Surrogate-model predictions

compound & space group & case & functional & remark & transition level above valence band (+1/0) [eV] \\
\hline
monoclinic HfO2 & P21/c & W on Hf's site next to interstitial C & ML-HSE06 & shallow levels aren't counted & 3.16 \\